Approximate values from a learned model for possibly hypothetical materials (not simulated directly):

Q: What does ML-r2SCAN with HSE06 band edges give for F in an interstitial position in Li2CN2 [I4/mmm, #139] (in the growth that favours it most) (remark: further charges may be stable)?
A: The formation energy with Fermi level in mid gap is 2.86 eV.

Task: estimate the ML-r2SCAN with HSE06 band edges result for Zr on the Sc site in SrCuScSe3 [P2_1/m, #11] (in the growth that favours it most) (remark: further charges may be stable).
Answer: formation energy with Fermi level in mid gap 0.26 eV

Task: estimate the ML-r2SCAN+rVV10 with HSE06 band edges result for H in an interstitial position in CdMgSe2 [I-42d, #122] (in the growth that favours it most) (remark: further charges may be stable).
Answer: formation energy with Fermi level in mid gap 1.72 eV

Task: estimate the ML-r2SCAN with HSE06 band edges result for antisite Sb on the S sublattice in orthorhombic MnSb2S4 (in the growth that favours it most) (remark: further charges may be stable).
Answer: formation energy with Fermi level in mid gap 1.19 eV

Task: estimate the ML-r2SCAN with HSE06 band edges result for antisite Th on the Co sublattice in ThCo2O4 [Pnma, #62] (in the growth that favours it most) (remark: further charges may be stable).
Answer: formation energy with Fermi level in mid gap 2.95 eV

Task: estimate the ML-r2SCAN with HSE06 band edges result for Li in an interstitial position in BaTeO3 [P2_1/m, #11] (in the growth that favours it most) (remark: further charges may be stable).
Answer: formation energy with Fermi level in mid gap 0.42 eV

Task: estimate the ML-r2SCAN+rVV10 with HSE06 band edges result for Pr on the Cd site in CdGaSbTe [R3m, #160] (in the growth that favours it most) (remark: further charges may be stable).
Answer: formation energy with Fermi level in mid gap 1.76 eV

Q: What does ML-r2SCAN with HSE06 band edges give for Ta on the vanadium site in Ca4GaVO8 [Cmmm, #65] (in the growth that favours it most) (remark: further charges may be stable)?
A: The formation energy with Fermi level in mid gap is -0.03 eV.

Q: What does ML-r2SCAN with HSE06 band edges give for Zn on the Ga site in Sr2CuGaO3S [P4/nmm, #129] (in the growth that favours it most) (remark: further charges may be stable)?
A: The formation energy with Fermi level in mid gap is -0.23 eV.

Q: What does an ML model of the study of a defect (r2SCAN, against HSE06's band edges) give for Na in an interstitial position in CaMgTi2O6 [R3, #146] (remark: further charges may be stable)?
A: The defect's formation energy in mid-gap, under the growth that favours it is 0.37 eV.

Q: What does ML-r2SCAN+rVV10 with HSE06 band edges give for antisite vanadium on the Ga sublattice in Ga4V2O9 [P-3c1, #165] (in the growth that favours it most) (remark: further charges may be stable)?
A: The formation energy with Fermi level in mid gap is 0.11 eV.

Q: What does ML-r2SCAN with HSE06 band edges give for Ti on the Al site in AgCuAl2S4 [I-42m, #121] (in the growth that favours it most) (remark: further charges may be stable)?
A: The formation energy with Fermi level in mid gap is 0.90 eV.